Machine-learning estimates for known or invented materials:

zircon (ZrSiO4), substitutional cobalt on the zirconium site (Co_Zr) / ML-r²SCAN with HSE06 band edges (remark: further charges may be stable) / transition level above valence band (0/-1) 1.34 eV